{"formula": "Ba9Y7As7WO12", "sg": "Cm", "xc": "ML-r2SCAN meta-GGA", "highest longitudinal piezoelectric constant e [C m⁻²]": 0.37}
{"formula": "SnSc₂S₄", "sg": "Cmmm", "xc": "ML-r²SCAN+rVV10", "volume [Å³ per atom]": 22.6}
{"formula": "SrBi₂ZnO₅", "sg": "I4/mcm", "xc": "ML-r2SCAN meta-GGA", "effective longitudinal optical phonon frequency [meV]": 45.9}
{"formula": "LaZr₂CuIr₂Pt₂", "sg": "Cm", "xc": "ML-r2SCAN meta-GGA", "electronic DOS g(EF) [per eV per atom]": 0.446}